Estimates for ideal, clean interfaces

We ran ML-predicted r2SCAN+rVV10 on TiO (20-1) covered by NbIr (101) and found that its work of separation is 3.47 J/m². When Cu(001) on Sr-ended SrZrO3(010) (orthorhombic perovskite structure) is calculated with ML-predicted r2SCAN+rVV10 (remark: this method failed a lab check: a work of adhesion's change between two substrates), the work of separation is 1.03 J/m². When BaAg2 (011) covered by hexagonal Co (10-10) is calculated with ML-predicted r2SCAN+rVV10, the work of separation is 1.99 J/m². We ran ML-predicted r2SCAN+rVV10 on Hf2Ge (112) covered by FePt (001) and found that its work of separation is 4.13 J/m². We ran ML-predicted r2SCAN+rVV10 on Pd (100) covered by TaNi3 (010) and found that its work of separation is 4.68 J/m². When K3AuO (100) covered by ZrSi2 (010) is calculated with ML-predicted r2SCAN+rVV10 (remark: this method failed a lab check: work of separation), the work of separation is 1.22 J/m². When hexagonal NbN (10-10) covered by TiO (001) is calculated with ML-predicted r2SCAN+rVV10, the work of separation is 2.91 J/m². When Cu2SnTe3 (010) covered by ScB2 (10-11) is calculated with ML-predicted r2SCAN+rVV10, the work of separation is 1.55 J/m². We ran ML-predicted r2SCAN+rVV10 on KDyS2 (0001) covered by Ta2AlC (0001) (remark: this method failed a lab check: work of separation) and found that its work of separation is 0.42 J/m². When BaO (100) covered by TmAu (110) is calculated with ML-predicted r2SCAN+rVV10 (remark: this method failed a lab check: work of separation), the work of separation is 1.03 J/m². When Pm-3m FeCo(110) on Fm-3m HfN(100) is calculated with ML-predicted r2SCAN+rVV10, the work of separation is 3.1 J/m². When LuS (100) covered by CoSi (110) is calculated with ML-predicted r2SCAN+rVV10, the work of separation is 2 J/m². We ran ML-predicted r2SCAN+rVV10 on Ba2ZrO4 (001) covered by Fe (100) (remark: this method failed a lab check: work of separation) and found that its work of separation is 0.66 J/m². When I41/amd HfSiO4(110) on Pnma NdBO3(011) is calculated with ML-predicted r2SCAN+rVV10, the work of separation is 1.07 J/m². When t-HfO2 (001) covered by GaF3 (01-12) is calculated with ML-predicted r2SCAN+rVV10, the work of separation is 2.04 J/m². We ran ML-predicted r2SCAN+rVV10 on Fm-3m Co2MnSi(110) on Pnnm FeSe2(010) (remark: this method failed a lab check: work of separation) and found that its work of separation is 1.9 J/m². When Ta3B2 (100) covered by Ti3InN (110) is calculated with ML-predicted r2SCAN+rVV10, the work of separation is 4.57 J/m². We ran ML-predicted r2SCAN+rVV10 on KNiF3 (100) covered by cubic C (100) and found that its work of separation is 1.69 J/m². We ran ML-predicted r2SCAN+rVV10 on hexagonal Co (10-11) covered by TaSe3 (001) and found that its work of separation is 1.94 J/m². When W2C (111) covered by Nb5Ge3 (110) is calculated with ML-predicted r2SCAN+rVV10, the work of separation is 4.74 J/m². We ran ML-predicted r2SCAN+rVV10 on TaO2 (100) covered by Ir (100) and found that its work of separation is 2.74 J/m². We ran ML-predicted r2SCAN+rVV10 on Zr (0001) covered by Ga (100) and found that its work of separation is 3.25 J/m². When AlSb (110) covered by Co2Al9 (101) is calculated with ML-predicted r2SCAN+rVV10 (remark: this method failed a lab check: work of separation), the work of separation is 1.57 J/m². We ran ML-predicted r2SCAN+rVV10 on Ni2In3 (10-10) covered by CoSn2 (100) and found that its work of separation is 2.1 J/m².